Output of a DFT surrogate for known or invented materials:

BaNi4Ag (Cmmm), (131) surface; ML-DFT (r2SCAN); work function 3.18 eV